Si(100)/WN interface by ML-r2SCAN with HSE06 band edges (remark: this method failed a lab check) → electron barrier 0.39 eV